Machine-learning estimates, not calculations

Formula & Functional & Remark & Result \\
\hline
interface between Sr(111) and YSi(111) (CrB structure) & ML-r²SCAN+rVV10 & this method has passed no lab check, and failed one on pairs that react & separation work 1.16 J/m2 \\
DyH2(111) covered by TaP(101) & ML-r²SCAN+rVV10 & - & ideal work of separation (W_sep) 2.47 J/m2 \\
interface between Sb(0001) and TiAl-ended Ti3AlC(001) (antiperovskite structure) & ML-r²SCAN+rVV10 & this method has passed no lab check, and failed one on pairs that react & separation work 1.27 J/m2 \\
Ti3SiC2(0001) covered by Pm(0001) & ML-r²SCAN+rVV10 & - & ideal work of separation (W_sep) 3.59 J/m2 \\
C2/m CoGe(110) on Fm-3m Rh(111) & ML-r²SCAN+rVV10 & - & ideal work of separation (W_sep) 4.03 J/m2 \\
P4/nmm PrOBr(001) on P42/mbc PdSe(001) & ML-r²SCAN+rVV10 & - & ideal work of separation (W_sep) 0.38 J/m2 \\
I-42m Cu2ZnSiTe4(110) on P-3m1 MgBe2N2(10-11) & ML-r²SCAN+rVV10 & - & ideal work of separation (W_sep) 0.57 J/m2 \\
interface between Ga(010) and TaN(001) (rock salt structure) & ML-r²SCAN+rVV10 & this method has passed no lab check, and failed one on pairs that react & separation work 1.83 J/m2 \\